| formula | functional | remark | conduction band discontinuity (barrier for electrons) [eV] |
|---|---|---|---|
| Ge0.9Dy0.1O1.95 on Si | ML-r²SCAN with hybrid band edges, after melting in r²SCAN | this method failed a lab check; 4f levels left out | 0.59 |
| Al0.8Si0.2N1.07 on GaAs | ML-r²SCAN with hybrid band edges | a learned potential made the glass; this method failed a lab check | 1.33 |
| Sr0.6Dy0.4O0.87N0.22 on monolayer WSe2 | ML-r²SCAN with hybrid band edges | a learned potential made the glass; this method failed a lab check; 4f levels left out | 1.93 |
| Sm0.9Zn0.1O1.45 on 4H-SiC | ML-r²SCAN with hybrid band edges | a learned potential made the glass; this method failed a lab check; 4f levels left out | -0.42 |
| Sc2O3 on GaAs | ML-r²SCAN with hybrid band edges | a learned potential made the glass; this method failed a lab check | 1.92 |
| BeZrO3 on GaSb | ML-r²SCAN with hybrid band edges | a learned potential made the glass; this method failed a lab check | 2.24 |
| Al0.6Si0.4O1.7 on 3C-SiC | ML-r²SCAN with hybrid band edges | a learned potential made the glass; this method failed a lab check | 2.90 |
| La0.6Ta0.4O1.9 on AlGaAs2 | ML-r²SCAN with hybrid band edges | a learned potential made the glass; this method failed a lab check | 1.24 |
| Hf0.9B0.1O1.95 on Si | ML-r²SCAN with hybrid band edges | a learned potential made the glass; this method failed a lab check | 1.59 |
| Ta0.7Lu0.3O2.2 on 4H-SiC | ML-r²SCAN with hybrid band edges | a learned potential made the glass; this method failed a lab check | 0.36 |
| DyTaO4 on InGaSb2 | ML-r²SCAN with hybrid band edges | a learned potential made the glass; this method failed a lab check; 4f levels left out | 2.56 |
| BNbO4 on 4H-SiC | ML-r²SCAN with hybrid band edges | a learned potential made the glass; this method failed a lab check | 0.25 |
| Sr0.6Ti0.4O1.02N0.25 on GaN | ML-r²SCAN with hybrid band edges | a learned potential made the glass; this method failed a lab check | 1.50 |
| Ca0.6Si0.4S1.02N0.25 on 4H-SiC | ML-r²SCAN with hybrid band edges | a learned potential made the glass; this method failed a lab check | 0.87 |
| Al2Ca2O5 on monolayer WSe2 | ML-r²SCAN with hybrid band edges | a learned potential made the glass; this method failed a lab check | 2.56 |
| Lu0.7Sn0.3O1.65 on GaN | ML-r²SCAN with hybrid band edges | a learned potential made the glass; this method failed a lab check | 0.20 |
| Ti0.8La0.2O1.38N0.35 on monolayer WSe2 | ML-r²SCAN with hybrid band edges | a learned potential made the glass; this method failed a lab check | 0.41 |
| Nb0.8Zr0.2O2.4 on 4H-SiC | ML-r²SCAN with hybrid band edges | a learned potential made the glass; this method failed a lab check | -0.16 |
| Ti0.9La0.1O1.95 on 4H-SiC | ML-r²SCAN with hybrid band edges | a learned potential made the glass; this method failed a lab check | -0.40 |
| Zr0.8Pr0.2O1.9 on 4H-SiC | ML-r²SCAN with hybrid band edges | a learned potential made the glass; this method failed a lab check; 4f levels left out | 0.30 |
| amorphous Zr0.9Y0.1O1.95 on monolayer WS2 | ML-r²SCAN with hybrid band edges | a learned potential made the glass; this method failed a lab check | 1.61 |
| B0.6Ga0.4Se0.91N0.39 on InGaAs2 | ML-r²SCAN with hybrid band edges, after melting in r²SCAN | this method failed a lab check | 2.45 |
| Ga0.7Ti0.3O1.65 on SiGe | ML-r²SCAN with hybrid band edges | a learned potential made the glass; this method failed a lab check | 0.65 |
| amorphous Al1O0.91N0.39 on monolayer MoTe2 | ML-r²SCAN with hybrid band edges | a learned potential made the glass; this method failed a lab check | 1.29 |